Machine-learning estimates, not calculations

According to estimated HSE06, a W_Zr substitution beside a Sr atom occupying a Zr site in monoclinic ZrO2 (P21/c) has a complex binding energy for total charge +3 of 0.42 eV.

At the ML-predicted HSE06 level, a nearest-neighbor pair of a Na interstitial and Te substituting for O in monoclinic HfO2 shows a binding energy (positive if they attract) (Te_O(0) + Na_i(+1) → Te_O–Na_i(+1)) of 0.29 eV.

At the ML-HSE06 level, a nearest-neighbor pair of a Ni_i interstitial and molybdenum at a gallium site in wurtzite GaN shows a Fermi-level-dependent binding energy at mid-gap of 0.16 eV.

At the ML-predicted HSE06 level, a single Cr interstitial with an extra Cr atom between lattice sites as its nearest neighbour in α-Al2O3 shows a binding energy (positive if they attract) (Cr_i(-1) + Cr_i(-1) → Cr_i–Cr_i(-2)) of 0.94 eV.